# Neural-network predictions (not first-principles results)

Ba3HfF10 in Cmcm by ML-r²SCAN -> magnetic moment per atom 0.000 μB/atom